Estimated by a model fitted to DFT

ML-predicted HSE06 gives the Fe_i–Fe_Al center in alpha-aluminum(III) oxide (R-3c, rhombohedral) a binding energy (positive if they attract) (between neutral defects) of 2.12 eV.
ML-estimated HSE06 predicts that B on In's site next to Ca on In's site in zinc-blende InP (F-43m) has a binding energy (positive if they attract) (Fermi level at the valence band's top) of 0.18 eV.
ML-predicted HSE06 gives the Co_i–Sn_Ge center in diamond-cubic germanium (Fd-3m, cubic) a binding energy (positive if they attract) (Sn_Ge(0) + Co_i(+1) → Sn_Ge–Co_i(+1)) of -0.02 eV.
ML-predicted HSE06 gives the Mn_i–H_i center in indium gallium zinc oxide (P2/m, monoclinic) (ordered mixed crystal) a binding energy (positive if they attract) (H_i(+1) + Mn_i(+4) → H_i–Mn_i(+5)) of -1.09 eV.
estimated HSE06 predicts that the v_In–Ba_Ga center in CuAu-I ordered InGaAs2 (P-4m2, tetragonal) (ordered mixed crystal) has a binding energy (positive if they attract) (between neutral defects) of 1.75 eV.
ML-HSE06 predicts that the Cl_N–Ba_B center in h-boron nitride has a binding energy (positive if they attract) (Ba_B(+1) + Cl_N(+2) → Ba_B–Cl_N(+3)) of 0.71 eV.
estimated HSE06 gives N on O's site next to interstitial N in HfZrO4 (Pc) (an ordered alloy) a binding energy (positive if they attract) (N_O(-1) + N_i(-1) → N_O–N_i(-2)) of -0.03 eV.
estimated HSE06 predicts that the Zn_i–Zn_i center in wurtzite zinc monoxide has a binding energy (positive if they attract) (Zn_i(+2) + Zn_i(+2) → Zn_i–Zn_i(+4)) of -1.61 eV.
ML-estimated HSE06 gives the Ni_i–Al_Si center in zinc-blende carborundum a binding energy (positive if they attract) (between neutral defects) of 1.56 eV.
ML-estimated HSE06 predicts that the Be_i–Be_Si center in alpha-quartz silicon(IV) oxide (P3221, trigonal) has a binding energy (positive if they attract) (between neutral defects) of 9.37 eV.
surrogate HSE06 predicts that the v_N–Sb_Si center in β-trisilicon tetranitride has a binding energy (positive if they attract) (Sb_Si(+1) + v_N(+1) → Sb_Si–v_N(+2)) of 1.04 eV.
estimated HSE06 gives the Na_i–Y_Hf center in zircon-type hafnium(IV) silicate a binding energy (positive if they attract) (Y_Hf(-1) + Na_i(+1) → Y_Hf–Na_i(0)) of 0.48 eV.
surrogate HSE06 gives the N_O–C_O center in cubic yttrium sesquioxide (Ia-3, cubic) a binding energy (positive if they attract) (C_O(-2) + N_O(-1) → C_O–N_O(-3)) of -0.44 eV.
ML-estimated HSE06 gives the S_As–Na_Ga center in zinc-blende gallium monoarsenide a binding energy (positive if they attract) (Na_Ga(-2) + S_As(+1) → Na_Ga–S_As(-1)) of 1.25 eV.
ML-estimated HSE06 predicts that interstitial Al next to interstitial Co in wurtzite AlN (P63mc) has a binding energy (positive if they attract) (Fermi level at mid-gap) of -0.95 eV.
surrogate HSE06 predicts that the C_i–v_Ga center in wurtzite gallium mononitride has a binding energy (positive if they attract) (v_Ga(-2) + C_i(+1) → v_Ga–C_i(-1)) of 5.12 eV.
ML-predicted HSE06 gives the Si_Ce–P_O center in fluorite ceric oxide a binding energy (positive if they attract) (P_O(+3) + Si_Ce(0) → P_O–Si_Ce(+3)) of 2.44 eV.
ML-HSE06 predicts that the S_O–Be_La center in rhombohedral lanthanum aluminium oxide (R-3c, rhombohedral) has a binding energy (positive if they attract) (Be_La(+1) + S_O(+6) → Be_La–S_O(+7)) of 2.87 eV.
ML-estimated HSE06 gives the Na_i–Sn_Ga center in β-gallium sesquioxide (C2/m, monoclinic) a binding energy (positive if they attract) (Sn_Ga(+1) + Na_i(+1) + 2 e⁻ → Sn_Ga–Na_i(0)) of -0.27 eV.
ML-estimated HSE06 gives the Re_Hf–Cd_Hf center in baddeleyite-type hafnium(IV) oxide a binding energy (positive if they attract) (Cd_Hf(-2) + Re_Hf(+2) → Cd_Hf–Re_Hf(0)) of 1.14 eV.
ML-estimated HSE06 predicts that the H_i–Zr_Cd center in cubic cadmium(II) telluride has a binding energy (positive if they attract) (Zr_Cd(+2) + H_i(-1) → Zr_Cd–H_i(+1)) of 1.14 eV.
ML-predicted HSE06 gives the Ni_i–F_Sb center in zinc-blende gallium(III) antimonide (F-43m, cubic) a binding energy (positive if they attract) (F_Sb(0) + Ni_i(0) → F_Sb–Ni_i(0)) of 0.48 eV.
ML-predicted HSE06 predicts that the C_i–Ga_O center in periclase (magnesium monoxide) has a binding energy (positive if they attract) (Ga_O(0) + C_i(0) → Ga_O–C_i(0)) of 2.35 eV.
estimated HSE06 predicts that the Se_S–Ge_Mo center in molybdenite (moly disulfide) (P63/mmc, hexagonal) has a binding energy (positive if they attract) (Fermi level at the conduction band's bottom) of -0.05 eV.